Surrogate-model predictions

surrogate r2SCAN+rVV10 predicts that a Ti6Ge5(011)/Ta2C(0001) stack has a work of separation of 3.83 J/m².
surrogate r2SCAN+rVV10 gives P-3m1 Ba5Nb4O15(0001) on Fm-3m Na2Te(111) a work of separation of 0.68 J/m².
surrogate r2SCAN+rVV10 gives a TaN(10-10) [P-6m2]/RbGeI3(110) stack (remark: this method failed a lab check: work of separation) a work of separation of 0.25 J/m².
surrogate r2SCAN+rVV10 gives a NbIr(101)/RbBr(110) stack (remark: this method failed a lab check: work of separation) a work of separation of 0.55 J/m².
surrogate r2SCAN+rVV10 gives P42/mnm MgSb2O6(001) on R-3c AlF3(10-14) a work of separation of 1.52 J/m².
surrogate r2SCAN+rVV10 predicts that a PtS(110)/RbSmO2(0001) stack has a work of separation of 0.74 J/m².
surrogate r2SCAN+rVV10 predicts that a CuAl(10-1)/MnPt(001) stack has a work of separation of 3.36 J/m².
surrogate r2SCAN+rVV10 predicts that a Pt2Te3(0001)/AuSn(10-11) stack has a work of separation of 0.7 J/m².
surrogate r2SCAN+rVV10 gives a ZrW2(110)/BaTe3(001) stack (remark: this method failed a lab check: work of separation) a work of separation of 2.66 J/m².
surrogate r2SCAN+rVV10 predicts that Pm-3m HfRu(100) on C2/m TaSb2(20-1) has a work of separation of 2.96 J/m².
surrogate r2SCAN+rVV10 gives a NbSe2(0001)/Ge2Sb2Te5(0001) stack (remark: this method failed a lab check: work of separation) a work of separation of 0.33 J/m².
surrogate r2SCAN+rVV10 predicts that a BaMoO3(100)/V2AlC(0001) stack has a work of separation of 3.87 J/m².
surrogate r2SCAN+rVV10 predicts that R-3m SmSI(0001) on F-43m GaN(110) has a work of separation of 0.26 J/m².
surrogate r2SCAN+rVV10 gives a MgPd(110)/YRh2(110) stack a work of separation of 2.76 J/m².
surrogate r2SCAN+rVV10 predicts that a FeAl6(001)/NbP(001) stack has a work of separation of 3.77 J/m².
surrogate r2SCAN+rVV10 gives Pm-3m FeNi3(111) on P42/mnm TaO2(100) a work of separation of 1.92 J/m².
surrogate r2SCAN+rVV10 predicts that Pnma MoO3(100) on Cmc21 Ca3Ti2O7(100) has a work of separation of 0.64 J/m².
surrogate r2SCAN+rVV10 predicts that an AlTi4N3(0001)/VNi3(001) stack has a work of separation of 5.71 J/m².
surrogate r2SCAN+rVV10 gives P63/mmc CuS(0001) on P6/mmm NbB2(0001) a work of separation of 4.1 J/m².
surrogate r2SCAN+rVV10 predicts that Pm-3m YPt3(110) on P4/nmm Bi2OS2(001) (remark: this method failed a lab check: work of separation) has a work of separation of 1.84 J/m².
surrogate r2SCAN+rVV10 predicts that a ScPO4(110)/HfSiO4(110) stack has a work of separation of 1.45 J/m².
surrogate r2SCAN+rVV10 predicts that P-3m1 Ta2C(01-11) on I4/mmm NbPd3(001) has a work of separation of 4.6 J/m².
surrogate r2SCAN+rVV10 gives a WB(001)/LuNbO4(110) stack (remark: this method failed a lab check: work of separation) a work of separation of 1.03 J/m².
surrogate r2SCAN+rVV10 predicts that a Co2MnSi(111)/MgBe2N2(0001) stack (remark: this method failed a lab check: work of separation) has a work of separation of 1.54 J/m².
surrogate r2SCAN+rVV10 gives Ba(110) bonded to rutile-structured RuO2(100) (remark: this method has passed no lab check, and failed one on pairs that react) a work of separation of 3.25 J/m².
surrogate r2SCAN+rVV10 gives a Th(100)/Mo2C(111) stack a work of separation of 3.73 J/m².
surrogate r2SCAN+rVV10 gives Al3Sc(111) bonded to Nb-terminated 211 MAX-structured Nb2AlC(0001) (remark: this method has passed no lab check, and failed one on pairs that react) a work of separation of 3.93 J/m².
surrogate r2SCAN+rVV10 predicts that Zr(0001) bonded to anti-rutile-structured Ti2N(110) (remark: this method has passed no lab check, and failed one on pairs that react) has a work of separation of 3.52 J/m².
surrogate r2SCAN+rVV10 predicts that a SrMnO3(111)/K2Se(111) stack has a work of separation of 0.96 J/m².
surrogate r2SCAN+rVV10 gives a PtSe2(0001)/TmIn3(100) stack a work of separation of 1.29 J/m².
surrogate r2SCAN+rVV10 predicts that a Hf5Te4(110)/IrO2(100) stack has a work of separation of 2.55 J/m².
surrogate r2SCAN+rVV10 predicts that Fm-3m ZrN(100) on P63/mmc Be(10-10) has a work of separation of 2.14 J/m².